Estimated by a model fitted to DFT

surrogate r²SCAN+rVV10 run on Co(110) [Fm-3m] covered by PtTe2(0001) [P-3m1] finished: work per unit area to separate the interface into two free surfaces = 2 J m-2
surrogate r²SCAN+rVV10 run on Pm-3m VTc(111) on P-3m1 SiTe2(0001) finished: work per unit area to separate the interface into two free surfaces = 3 J m-2
surrogate r²SCAN+rVV10 run on C2/c Cu6Sn5(001) on Pm-3m YMg(100) finished: work per unit area to separate the interface into two free surfaces = 2.7 J m-2
surrogate r²SCAN+rVV10 run on Pnma Ni2Ge(100) on Fd-3m LuRh2(110) finished: work per unit area to separate the interface into two free surfaces = 3.5 J m-2
surrogate r²SCAN+rVV10 run on Hf(0001) [P6_3/mmc] covered by Cr(111) [Im-3m] finished: work per unit area to separate the interface into two free surfaces = 3.5 J m-2
surrogate r²SCAN+rVV10 run on Ag2BaSnSe4(001) [I222] covered by Cu(110) [Fm-3m] (remark: this method failed a lab check: work of separation) finished: work per unit area to separate the interface into two free surfaces = 1.6 J m-2
surrogate r²SCAN+rVV10 run on Ir4Si5(001) [P2_1/m] covered by Fe3Al2Si4(001) [Cmcm] finished: work per unit area to separate the interface into two free surfaces = 4 J m-2
surrogate r²SCAN+rVV10 run on Au(110) [Fm-3m] covered by MgAu(100) [Pm-3m] finished: work per unit area to separate the interface into two free surfaces = 2.8 J m-2
surrogate r²SCAN+rVV10 run on FeNi3(111) [Pm-3m] covered by PdCu3(111) [Pm-3m] finished: work per unit area to separate the interface into two free surfaces = 4.2 J m-2
surrogate r²SCAN+rVV10 run on R3m ZrCl2(0001) on I-42d ZnSnSb2(110) finished: work per unit area to separate the interface into two free surfaces = 0.2 J m-2
surrogate r²SCAN+rVV10 run on TaN(11-20) [P-62m] covered by TiRu(110) [Pm-3m] finished: work per unit area to separate the interface into two free surfaces = 3.9 J m-2
surrogate r²SCAN+rVV10 run on Te(10-10) [P3_121] covered by Nb2GaC(10-10) [P6_3/mmc] (remark: this method failed a lab check: work of separation) finished: work per unit area to separate the interface into two free surfaces = 1.5 J m-2
surrogate r²SCAN+rVV10 run on LiTaO3(11-20) [R3c] covered by LaCuO3(11-20) [R-3c] (remark: this method failed a lab check: work of separation) finished: work per unit area to separate the interface into two free surfaces = 2.3 J m-2
surrogate r²SCAN+rVV10 run on Hf5Si3(10-10) [P6_3/mcm] covered by CoSi2(110) [Fm-3m] finished: work per unit area to separate the interface into two free surfaces = 4 J m-2
surrogate r²SCAN+rVV10 run on Im-3m Na(110) on Pbam Pb3O4(110) (remark: this method failed a lab check: work of separation) finished: work per unit area to separate the interface into two free surfaces = 1.2 J m-2
surrogate r²SCAN+rVV10 run on Pnma Ca2Ge(001) on Cmc21 Mg2PN3(100) finished: work per unit area to separate the interface into two free surfaces = 1 J m-2
surrogate r²SCAN+rVV10 run on Ru(10-11) [P6_3/mmc] covered by Hf(0001) [P6_3/mmc] finished: work per unit area to separate the interface into two free surfaces = 5.7 J m-2
surrogate r²SCAN+rVV10 run on CeO2(111) [Fm-3m] covered by TlInSe2(110) [I4/mcm] finished: work per unit area to separate the interface into two free surfaces = 0.6 J m-2
surrogate r²SCAN+rVV10 run on CaH2(011) [Pnma] covered by AlAs(110) [F-43m] finished: work per unit area to separate the interface into two free surfaces = 1.3 J m-2
surrogate r²SCAN+rVV10 run on YScO3(100) [Pnma] covered by LaAlO3(11-20) [R-3c] finished: work per unit area to separate the interface into two free surfaces = 3.4 J m-2
surrogate r²SCAN+rVV10 run on P42/mnm IrO2(110) on R-3m LaCuO2(01-12) (remark: this method failed a lab check: work of separation) finished: work per unit area to separate the interface into two free surfaces = 2.2 J m-2
surrogate r²SCAN+rVV10 run on P63/mmc Ru(0001) on Cmcm NbB(001) finished: work per unit area to separate the interface into two free surfaces = 4.9 J m-2
surrogate r²SCAN+rVV10 run on I4/mcm Cr5B3(101) on R-3m LiCoO2(10-14) (remark: this method failed a lab check: work of separation) finished: work per unit area to separate the interface into two free surfaces = 3.1 J m-2
surrogate r²SCAN+rVV10 run on TaN(10-10) [P-6m2] covered by CuAu3(100) [Pm-3m] finished: work per unit area to separate the interface into two free surfaces = 1.9 J m-2
surrogate r²SCAN+rVV10 run on Mg(10-10) [P6_3/mmc] covered by AuSn(10-11) [P6_3/mmc] finished: work per unit area to separate the interface into two free surfaces = 1.9 J m-2
surrogate r²SCAN+rVV10 run on BaSnF6(01-12) [R-3] covered by Sr3SiO(100) [Pnma] finished: work per unit area to separate the interface into two free surfaces = 1.7 J m-2
surrogate r²SCAN+rVV10 run on Pd7Se4(100) [P2_12_12] covered by Ti(0001) [P6_3/mmc] finished: work per unit area to separate the interface into two free surfaces = 4.1 J m-2
surrogate r²SCAN+rVV10 run on K2Se(111) [Fm-3m] covered by Sr(0001) [P6_3/mmc] (remark: this method failed a lab check: work of separation) finished: work per unit area to separate the interface into two free surfaces = 0.2 J m-2
surrogate r²SCAN+rVV10 run on GaAs(111)A [F-43m] covered by Ge(111) [Fd-3m] finished: work per unit area to separate the interface into two free surfaces = 1.5 J m-2
surrogate r²SCAN+rVV10 run on Ca2PI(10-14) [R-3m] covered by YB12(110) [Fm-3m] (remark: this method failed a lab check: work of separation) finished: work per unit area to separate the interface into two free surfaces = 1.5 J m-2
surrogate r²SCAN+rVV10 run on TiO2(112) [I4_1/amd] covered by ZrO2(100) [P4_2/nmc] finished: work per unit area to separate the interface into two free surfaces = 1.1 J m-2
surrogate r²SCAN+rVV10 run on C2/m CuAl(10-1) on Fm-3m Yb(110) finished: work per unit area to separate the interface into two free surfaces = 2.3 J m-2